A fitted model's guesses for possibly hypothetical materials.

crystal  symmetry  method  estimated band gap [eV]
Mo2Hf2RbSi8N16  Amm2, #38  ML-r²SCAN  0.00
AlCoPdZr  P-62m, #189  ML-r²SCAN  0.00